{"compound": "CaSn3Mo4O12", "space_group": "C2, monoclinic", "method": "ML-r2SCAN+rVV10", "atomic volume [A^3/atom]": 14}